ML estimates for possibly hypothetical materials

compound & space group & method & effective mass of a hole (m*$_h$) [m0] \\
\hline
monoclinic MnSrSi$_2$O$_6$ & C2/c, #15 & ML-r2SCAN+U & 12.0 \\